Approximate values: calculated results with some random noise added.

The entry for interstitial Ga (Ga_i) diffusion in fluorite-type calcium fluoride (q = +3) (remark: r2SCAN's barrier changed by -0.60 eV from the smaller supercell to the larger, so it may not be converged in the cell's size) records the approximate DFT-r2SCAN migration barrier for 3D percolation as about 2.0 eV.
Note on a Σ = 19 (116) tungsten grain boundary with a substitutional chlorine solute on the expanded site: average segregation energy per defect with approximate HSE06 (Ansatz, on a learned potential's structure, coarse mesh) is about -3.26 eV.
In the case of Sn in Ta at 400 K, the strongest segregation energy from approximate DFT-r2SCAN is -0.38 eV.
This section concerns As substituting for N at the AlN/GaN(0001) heterointerface (2.85×10¹⁴/cm²), whose interfacial segregation energy relative to bulk AlN in approximate DFT-HSE06 is -1.4 eV.
Note on In in Ir at 400 K: grain-boundary segregation free energy ΔG_seg with approximate DFT-r2SCAN is about -0.8 eV.
Turning to the PtTe2/GaS vdW heterojunction (remark: this method failed a lab check: barrier for holes), the approximate r2SCAN+rVV10 with HSE06 band edges valence band offset (GaS relative to PtTe2) amounts to about -2.17 eV.
With exchange and correlation described by approximate PBE0, the (+/0) level relative to the valence band maximum for the Al_Hf–Si_Hf center in ordered Hf0.5Zr0.5O2 (Pc, ordered alloy phase) (remark: the host may rearrange around Al_Hf–Si_Hf(+1)) is 1.32 eV.
Applied to substitutional Sb on Si site 1 of plane 1, with 4 Si nearest neighbors, in sample 3 of an amorphous Ni0.50Si0.50 contact to Si, approximate r2SCAN (VASP, relaxed) gives the segregation energy relative to the bulk as about -1.12 eV.
The approximate DFT-HSE06 result for the binding energy E_b for Bi_Si^{•} + Pt_Si′ → (Bi_Si–Pt_Si)^{×} (positive if bound) of Bi on Si's site next to Pt on Si's site in diamond cubic Si (Fd-3m) is 0.66 eV.
